Output of a DFT surrogate for materials that may not exist (not simulated directly):

Q: What does ML-DFT (r2SCAN) give for BaSc<sub>2</sub>PtO<sub>5</sub> (barium scandium platinum oxide) (space group P4/mbm, #127) (temp. 300 K)?
A: The isotope-pure lattice thermal conductivity (LTC) is 4.1 W/(m K).

Q: What does ML-r²SCAN and r²SCAN+rVV10 give for (H<sub>3</sub>O)ClO<sub>4</sub> (space group P2<sub>1</sub>/c, #14)?
A: The static dielectric constant is 4.93.

Task: estimate the ML-r²SCAN+rVV10 with HSE06 band edges result for X1 oxyorthosilicate-type La<sub>2</sub>SiO<sub>5</sub>(−101) with a Re(0001) overlayer.
Answer: electron Schottky barrier 2.61 eV

Task: estimate the ML-r²SCAN+rVV10 result for glassy silicon yttrium lanthanum oxynitride (Si<sub>0.89</sub>Y<sub>0.08</sub>La<sub>0.03</sub>O<sub>0.912</sub>N<sub>0.688</sub>) (remark: a learned potential made the glass).
Answer: density ρ 3.06 g cm⁻³

Q: What does ML-DFT-PBEsol give for the Ti-W-Cr compound TiW<sub>2</sub>Cr (space group F-43m, #216)?
A: The heat of formation is 0.03 eV/atom.

Q: What does ML-r²SCAN+rVV10 with HSE06 band edges give for cubic BaTe(100) on top of rhombohedral NaTmS<sub>2</sub>(10-14) (remark: 4f levels left out)?
A: The band offset VBM(BaTe) − VBM(NaTmS<sub>2</sub>) is 1.04 eV.

Q: What does ML-r²SCAN+rVV10 give for Al3Sc(111) on V2C(111) (ζ-Fe2N structure) (remark: this method failed a lab check)?
A: The separation work is 3.05 J m-2.

Task: estimate the ML-DFT (r2SCAN) result for MgCdAs8 (space group Im-3m).
Answer: heat of formation 0.02 eV/atom